compound; theory; remark; barrier height ΦBn [eV]
RuO2(101) (P42/mnm) deposited on K2Se3(110) (Cmc21), fit 3; ML-r²SCAN+rVV10 with HSE06 band edges; this method failed a lab check; 0.7
Be(0001) (P63/mmc) deposited on La2Si2O7(001) (P21/c); ML-r²SCAN+rVV10 with HSE06 band edges; this method failed a lab check; 3.1
Sb(0001) (R-3m) deposited on AlN(10-10) (P63mc); ML-r²SCAN+rVV10 with HSE06 band edges; this method failed a lab check; 3.0
Fd-3m HfW2(110) on Cm AlGa3N4(010) [wurtzite (11-20)]; ML-r²SCAN+rVV10 with HSE06 band edges; this method failed a lab check; 1.2